Estimates for ideal, clean interfaces

## orthorhombic PtSi(011)/tetragonal CuGaSe2(103)
ML-predicted r2SCAN+rVV10 results
remark: this method failed a lab check: work of separation
work of separation: 1.3 J/m²

## rutile IrO2(110)/cubic RbCl(100)
ML-predicted r2SCAN+rVV10 results
remark: this method failed a lab check: work of separation
work of separation: 0.8 J/m²